{"formula": "amorphous Cu94Nb6 oxide", "xc": "ML-r²SCAN+rVV10", "remark": "a learned potential made the glass", "ΔEf [eV/atom]": -1.23}